Estimated by a model fitted to DFT

Within ML-predicted r2SCAN+rVV10, P63/mmc Tc(0001) on F-43m CdS(110) (remark: this method failed a lab check: work of separation) is found to have a work of separation of 1.96 J/m².
Fd-3m LaRh2(110) on F-43m BeTe(110) was studied in ML-predicted r2SCAN+rVV10 (remark: this method failed a lab check: work of separation), where its work of separation equals 1.67 J/m².
Within ML-predicted r2SCAN+rVV10, Im-3m Na(100) on R3m InSe(0001) (remark: this method failed a lab check: work of separation) is found to have a work of separation of 0.56 J/m².
Within ML-predicted r2SCAN+rVV10, the interface between Au(001) and HfSiO4(101) (remark: this method failed a lab check: a work of adhesion's change between two substrates) is found to have a work of separation of 0.95 J/m².
Within ML-predicted r2SCAN+rVV10, TiRu(100) on a ZnTe(110) substrate (remark: this method failed a lab check: work of separation) is found to have a work of separation of 2.2 J/m².
Within ML-predicted r2SCAN+rVV10, Co(0001) on Ni2B(101) (CuAl2 structure) (remark: this method has passed no lab check, and failed one on pairs that react) is found to have a work of separation of 4.15 J/m².
Ta2C(10-10) on a PaN(111) substrate was studied in ML-predicted r2SCAN+rVV10, where its work of separation equals 5.03 J/m².
In(101) on a cubic C(111) substrate was studied in ML-predicted r2SCAN+rVV10 (remark: this method failed a lab check: work of separation), where its work of separation equals 2.74 J/m².
ZrGe(001) on a Cr2AlC(0001) substrate was studied in ML-predicted r2SCAN+rVV10, where its work of separation equals 3.66 J/m².
Within ML-predicted r2SCAN+rVV10, TaTe4(110) on a RuSi(110) substrate (remark: this method failed a lab check: work of separation) is found to have a work of separation of 1.43 J/m².
TiRu(110) on a Nb6C5(11-1) substrate was studied in ML-predicted r2SCAN+rVV10, where its work of separation equals 4.01 J/m².
Within ML-predicted r2SCAN+rVV10, the interface between CuPd(110) and Pt-ended PtCoO2(0001) (remark: this method has passed no lab check, and failed one on pairs that react) is found to have a work of separation of 4.88 J/m².
Within ML-predicted r2SCAN+rVV10, Zr5Si3(0001) on a MgBe2N2(0001) substrate (remark: this method failed a lab check: work of separation) is found to have a work of separation of 1.58 J/m².
Within ML-predicted r2SCAN+rVV10, Co2AlSi2(0001) on a SrY2O4(100) substrate (remark: this method failed a lab check: work of separation) is found to have a work of separation of 1.09 J/m².
the interface between Be(0001) and MgF2(110) was studied in ML-predicted r2SCAN+rVV10 (remark: this method failed a lab check: a work of adhesion's change between two substrates), where its work of separation equals 0.48 J/m².
Within ML-predicted r2SCAN+rVV10, Sb(0001) on PbF2(110) (fluorite structure) (remark: this method failed a lab check: a work of adhesion's change between two substrates) is found to have a work of separation of 0.23 J/m².
Ta3AlC2(0001) on a K2S(111) substrate was studied in ML-predicted r2SCAN+rVV10 (remark: this method failed a lab check: work of separation), where its work of separation equals 0.67 J/m².
Within ML-predicted r2SCAN+rVV10, P21/m HfSe3(10-1) on Pca21 ZrO2(100) is found to have a work of separation of 0.85 J/m².
ScGe(010) on a HfMo2(110) substrate was studied in ML-predicted r2SCAN+rVV10, where its work of separation equals 3.01 J/m².
Within ML-predicted r2SCAN+rVV10, TiSi2(010) [Cmcm] on a TiGe2(010) substrate is found to have a work of separation of 2.81 J/m².
Within ML-predicted r2SCAN+rVV10, InF3(0001) on a FeAs2(010) substrate is found to have a work of separation of 0.36 J/m².
NdTe(100) on an OsAs2(101) substrate was studied in ML-predicted r2SCAN+rVV10 (remark: this method failed a lab check: work of separation), where its work of separation equals 1.83 J/m².
Within ML-predicted r2SCAN+rVV10, HgIn(01-12) on a MgNb2O6(100) substrate (remark: this method failed a lab check: work of separation) is found to have a work of separation of 0.97 J/m².
Ir(110) on a Ca(100) substrate was studied in ML-predicted r2SCAN+rVV10, where its work of separation equals 3.65 J/m².